Surrogate-model predictions

- I4/mcm diiron boride (101)/Cmcm Nb2B3(010): ML-estimated r2SCAN+rVV10 interface separation energy 4.61 J m⁻²
- Pnma Ir2Si(010) on Fm-3m MgSe(100): ML-estimated r2SCAN+rVV10 (remark: this method failed a lab check: work of separation) interface separation energy 1.07 J m⁻²
- P6_3/m Ti3Se4(10-10)/C2/m niobium diantimonide (10-1): ML-estimated r2SCAN+rVV10 interface separation energy 1.36 J m⁻²
- Pm-3m ruthenium aluminide (111)/P6/mmm titanium diboride (10-12): ML-estimated r2SCAN+rVV10 interface separation energy 5.12 J m⁻²